Values estimated by a neural network for real and hypothetical materials (not calculations)

ML-r2SCAN run on scandium indium gallium nitride (Sc4InGaN6) (space group R3m), neutral vacant nitrogen site (Va_N), under nitrogen-rich conditions finished: E_f = 1.4 eV